B$_2$SiO$_5$ (Pnma), interstitial oxygen (O$_\text{i}$) | ML-HSE (remark: further charges may be stable) | transition level ε(0/-) measured from the VBM: 3.36 eV
(ZnO)$_{0.76}$(SiO$_2$)$_{0.15}$(WO$_3$)$_{0.09}$ glass | ML-r²SCAN+rVV10 (remark: a learned potential made the glass) | volumetric mass density: 5.30 g/cc